| Formula | Space group | System | Method | Remark | Result |
|---|---|---|---|---|---|
| melt-quenched amorphous Si0.46La0.35Sr0.19O0.904N0.487 | - | - | an ML model of a learned potential | - | volumetric mass density 4.6 g/cc |
| AuAl2 on GaN (10-10) | - | - | ML-r2SCAN with HSE06 band edges | this method failed a lab check | electron barrier height 0.8 eV |
| orthorhombic Ca2PtAlO5(011) surface | Ima2, no. 46 | - | ML-r2SCAN | - | surface energy 1.4 J/m² |
| hexagonal Lu5Sn3(0001) surface | P63/mcm, no. 193 | - | ML-r2SCAN | - | vacuum work function 2.8 eV |
| monoclinic LiGaO2(001) surface | Cm, no. 8 | - | ML-r2SCAN | - | valence band maximum below the vacuum level 6.3 eV |
| triclinic La2CuLuTe5(110) surface | P-1, no. 2 | from the bulk band edges | ML-r2SCAN+rVV10 | - | valence band maximum below the vacuum level 4.9 eV |
| trigonal Rb10Al6Hg38Os3Pd3 | P-3m1, no. 164 | - | ML-r2SCAN | - | incompressibility 29 GPa |
| tetragonal HoBeZn4Cu2F12 | P4/mmm, no. 123 | - | ML-r2SCAN+U | - | ΔH_f -2.6 eV/atom |
| orthorhombic Ta5Ni10Ge6(120) surface | Pmn21, no. 31 | - | ML-RPBE | - | E_ads(N) from RPBE -1.4 eV |
| tetragonal Hf2Al3Zn13Rh10 | P-4m2, no. 115 | - | ML-r2SCAN | - | Drude plasma frequency 3.3 eV |
| ScPd2Ga on 3C-SiC(110) | - | - | ML-r2SCAN with HSE06 band edges | this method failed a lab check | electron barrier height 0.7 eV |
| orthorhombic Si7O4N6 | Cmc21, no. 36 | - | ML-DD-RSH-CAM with spin-orbit coupling | - | predicted energy band gap 6.1 eV |
| Co2FeAl | Fm-3m | - | ML-r2SCAN | - | average linear thermal expansion coefficient at 300 K 9 ppm/°C |
| amorphous B66Zr29Si5 oxynitride with 18% N | - | - | ML-r2SCAN with HSE06's shift | a learned potential made the glass; this method failed a lab check | predicted E_g (Tauc) 4.5 eV |
| AgZnInSe4 | Imma | - | ML-r2SCAN+rVV10 | - | Drude plasma frequency 2.0 eV |
| tetragonal Ga2Re4Cu2B | I4/mmm, no. 139 | - | ML-r2SCAN | - | incompressibility 242 GPa |